Estimates from a network trained on simulations for real and hypothetical materials (not first-principles results)

We ran ML-r2SCAN+rVV10 on YSbBr (space group C2/m) and found that its elastic stiffness constant C$_{66}$ is 14.4 GPa.

We ran ML-DFT (r2SCAN) on the Ga-Sr-Ca compound GaSr$_4$Ca (space group P4/mmm, #123) and found that its elastic stiffness constant C$_{66}$ is 11.9 GPa.